Estimates, from a fitted model

Columns: ML-estimated bulk modulus [GPa]; ML-estimated formation enthalpy [eV/at.]; ML-estimated room-temperature thermal conductivity [W/(cm K)]; ML-estimated Debye temperature θ_D [K]
Ca(RuSb3)4, 100 -0.32 0.022 269
Na2CdI4 (Pbam, #55), 14.8 -1.1 0.0046 123
Mn3.76Mg0.24Ta2O9, 155 -2.6 0.031 430
K3ZrF7, 29.7 -3.6 0.011 308
Li2SnN2O8, 39.1 -1.1 0.017 378
Fe1.8Ru1.2P (I-4, #82), 210 -0.39 0.059 371
PrNiGe, 99 -0.76 0.058 253
Nd3YSeO5, 115 -3.7 0.038 368
Rb1.8Cs0.2Cr3O10, 17.7 -1.8 0.017 209
Sm2InC, 74 -0.54 0.11 267
Mg2FeF6, 99 -3.4 0.041 555
CaGe2S5, 38.8 -0.9 0.017 287
Al0.4B0.4Co6.32W0.88, 229 -0.09 0.14 446
SnI, 19.8 -0.37 0.0077 131
Ca3YB3O9, 99 -3.3 0.027 533
VRuFe (P6_3/mmc, #194), 240 -0.15 0.14 428